Estimates, from a fitted model

Table. ML-estimated band gap [eV].
BaYCsSe3 2.96
Dy4Te3Se2.6S1.4 1.05
EuCdClO2 2.78
K2SnTeO6 3.31
NaHgPO4 3.96
Cs2AgBiCl5.2I0.8 2.59
LiTi2Cu3O6 2.28
Hg0.2Zn0.8O 2.30
HoFSe 2.89
Cd12Si17(B4O29)2 5.35
Bi5SbAsO8F9 3.73
Na5GaTe4 2.06
Bi0.24Sb1.76Se3 1.01
Ba4Sb3S1.6O6.4Cl 2.75
ZrSe1.8S0.2 1.07
Li4Mg2Sn2As2S11 2.32
CoMn2O4 1.81
Cu3Ge0.85Si0.15O10P2 3.24
S0.75O0.25 2.69
TlH3C2O3 3.81
CsNa2As 0.70
LaRe3H6O15 3.76
HfAgBiS4 (Imma) 1.29
Cu3.92Ba0.08O3 1.38
RuS1.94Se0.06 1.36
Ba1.07Sr0.93ZnWO6 3.58
Si0.98Ge0.02O2 8.50
Sr4Ge3S9F2 2.95
Li0.4Zn0.6Ge1.2Au0.8N3 2.08
CsHgGaTe3 1.51
SiAg2HgS4 2.20
Li3SeF 4.99